Surrogate-model predictions

zinc-blende SiGe, As_Si-Au_Si associate, an ordered alloy by ML-estimated HSE06 (remark: shallow levels aren't counted) => transition level below conduction band (+1/0) 0.98 eV
zinc-blende GaP (F-43m), Mg on Ga's site next to interstitial C by ML-estimated HSE06 => binding energy (positive if they attract) (between neutral defects) 1.48 eV
HfO2 (hafnium dioxide) (Pca2_1), Br_O-W_Hf associate by estimated HSE06 => binding energy (positive if they attract) (Br_O(+1) + W_Hf(+2) → Br_O–W_Hf(+3)) 0.05 eV
TaN (tantalum mononitride) (P-6m2), N-vacancy-assisted migration of N-site Sn, WC-type by surrogate r2SCAN => migration barrier 5.44 eV
GaN (gallium(III) nitride), C_Ga-Li_i associate by estimated HSE06 => binding energy (positive if they attract) (Fermi level at the conduction band's bottom) 0.95 eV
4H-carborundum, Al_C-O_i associate by ML-HSE06 => binding energy (positive if they attract) (Al_C(+1) + O_i(+1) → Al_C–O_i(+2)) 2.16 eV
theta-Al2O3 (C2/m), Ga on Al's site next to Zr on Al's site by ML-HSE06 => binding energy (positive if they attract) (Ga_Al(0) + Zr_Al(0) → Ga_Al–Zr_Al(0)) 0.06 eV
ZnO (zinc(II) oxide), Sn_Zn-Co_i associate by estimated HSE06 => binding energy (positive if they attract) (Sn_Zn(+1) + Co_i(+1) + e⁻ → Sn_Zn–Co_i(+1)) 0.14 eV